About these data: all values are estimated by a machine-learned model of the named method and are neither calculated nor measured. Some random noise has been added.

Checked the estimated r2SCAN+rVV10 relaxed adhesion energy (work per area to split the interface, minimized over which surface keeps the impurity) for an overlayer of Bi(0001) on V-ended 211 MAX-type V2AlC(0001) with an amount of Cr equivalent to 2.00 ML at the buried interface (remark: this method has passed no lab check, and failed one on pairs that react) and got 2.5 J/m².
Property: pair dissociation energy (energy needed to split the neutral pair into isolated neutral defects); system: a complex of Y occupying one Ge site and the H_i defect at nearest-neighbour separation in SiGe, ordered as zinc blende (the real alloy is random); estimated HSE06 value: 2.3 eV.
Estimated HSE06 puts the neutral-state binding energy for the centre in CdTe (F-43m) resulting from the capture of Mn at an interstitial site by a vacant Te site at about 1.80 eV.
With estimated HSE06, the sequential binding energy (energy with which the preformed neutral cluster holds one further neutral interstitial) for one S atom in an interstitial position held at a monovacancy with three Mg substituted in its first shell in silicon is about 4.84 eV.
With the estimated r2SCAN+rVV10 functional, the relaxed work of adhesion for the Cu3Au(111)/CaF2(111) (fluorite structure) interface after the addition of a sheet density of 1.1e15 B atoms per cm² (remark: this method failed a lab check: a work of adhesion's change between two substrates) works out to 0.3 J/m².
For the trap binding energy (last interstitial only, all species neutral, positive if trapped) of an interstitial Ag atom bound to the N4V cluster in germanium, estimated HSE06 yields 2.5 eV.
For a system consisting of Br substituting for Ge paired with Sr occupying one Si site at nearest-neighbour distance in SiGe, ordered as zinc blende (the real alloy is random), the estimated HSE06 neutral-pair binding energy is 3.7 eV.
Using estimated HSE06, we find that the neutral binding energy (referenced to the two isolated neutral defects, positive if pairing is favoured) for the Be_Ge substitutional defect directly beside substitutional Y on the Si site in SiGe, ordered as zinc blende (the real alloy is random) is 1.59 eV.
Here the solute segregation energy (energy with the dopant at its preferred interface site less that with it in the semiconductor) for the B interstitial at an interface site in the ZrSi/Si(110) stack (remark: an idealized interface) is given by estimated r2SCAN as -3.3 eV.
The estimated r2SCAN+rVV10 data give the relaxed interfacial work of separation for the Pd(111)/ZnO(10-10) (wurtzite structure) interface with N at 0.73 monolayer coverage (remark: this method failed a lab check: a work of adhesion's change between two substrates) as 0.4 J/m2.
System: Os(0001) deposited over 3.4 atoms of B per square nanometre on B-ended aluminium diboride-type NbB2(0001) (remark: this method has passed no lab check, and failed one on pairs that react); functional: estimated r2SCAN+rVV10; film-substrate work of separation (including relaxation, with the impurity remaining on the surface where it is more stable): about 4.07 J/m².
Note on the Sb(0001)/CoSi2(111) (fluorite structure) junction incorporating O at a coverage of 1.57 ML (remark: this method has passed no lab check, and failed one on pairs that react): work of adhesion (energy per area to part the interface into relaxed surfaces, leaving the impurity where the energy is lower) with estimated r2SCAN+rVV10 is 0.5 J/m2.
